Compound & Symmetry & Theory & Remark & Result \\
\hline
CdFe$_{2}$O$_{4}$ & P2/m, monoclinic & ML-r2SCAN, quasi-harmonic to first order & - & mean linear thermal expansion coefficient at 300 K from r2SCAN 9.7 10⁻⁶/K \\
Co(0001) on B-ended ReB2(0001) (rhenium diboride structure) & - & ML-r2SCAN+rVV10 & this method failed a lab check & ideal work of separation (W$_{sep}$) 3.65 J/m^2 \\